Surrogate-model predictions (not first-principles results)

[ML-r2SCAN+rVV10] cesium magnesium chloride (P63/mmc) (remark: without LO-TO splitting): ω_max(Γ) = 365 cm^-1
[ML-r²SCAN] Al6O10 (C2/m) (remark: without LO-TO splitting): ω_max(Γ) = 1026 cm^-1
[ML-r²SCAN] cesium sulfate (C2) (remark: without LO-TO splitting): ω_max(Γ) = 1123 cm^-1
[ML-r²SCAN] Hg2KO2I (P6222) (remark: without LO-TO splitting): ω_max(Γ) = 621 cm^-1